Machine-learning estimates, not calculations

formula	method	remark	ideal work of separation [J m-2]
YOF(0001)/CuPd(110) interface	ML-predicted r2SCAN+rVV10	this method failed a lab check: a work of adhesion's change between two substrates	0.54
anatase-type TiO2(101)/CoAl(110) interface	ML-predicted r2SCAN+rVV10	this method failed a lab check: a work of adhesion's change between two substrates	1.11
TiO2(101) [I41/amd] on a rhombohedral RbLuSe2(0001) substrate	ML-predicted r2SCAN+rVV10	-	0.36
cubic ThO2(110) on a trigonal Ba3MgNb2O9(11-20) substrate	ML-predicted r2SCAN+rVV10	-	1.15
cubic Au(111) on a cubic Cs2PbCl6(111) substrate	ML-predicted r2SCAN+rVV10	this method failed a lab check: work of separation	0.39
orthorhombic TaNi3(001) on an orthorhombic Ru2Si(001) substrate	ML-predicted r2SCAN+rVV10	-	5.15
tetragonal Zr2Si(001) on a trigonal Co2AlSi2(0001) substrate	ML-predicted r2SCAN+rVV10	-	4.09
cubic HfC(100) on a TiSi2(010) [Cmcm] substrate	ML-predicted r2SCAN+rVV10	-	2.7
MoB(110)/Re(0001) interface	ML-predicted r2SCAN+rVV10	this method has passed no lab check, and failed one on pairs that react	4.59
cubic NdZn(111) on a cubic NdCd(111) substrate	ML-predicted r2SCAN+rVV10	-	2.8
P63/mmc Mg(0001) on Fd-3m HfMo2(111)	ML-predicted r2SCAN+rVV10	-	3.46
cubic PtAl(100) on a hexagonal CdS(11-20) substrate	ML-predicted r2SCAN+rVV10	this method failed a lab check: work of separation	1.37
B2O3(01−11)/TiN(001) interface	ML-predicted r2SCAN+rVV10	this method failed a lab check: a work of adhesion's change between two substrates	0.83
tetragonal AcOCl(001) on a rhombohedral LaAlO3(01-12) substrate	ML-predicted r2SCAN+rVV10	-	0.51
cubic InP(110) on a cubic CoO(100) substrate	ML-predicted r2SCAN+rVV10	-	0.63
cubic PtSn2(111) on a cubic ThTe(110) substrate	ML-predicted r2SCAN+rVV10	-	1.55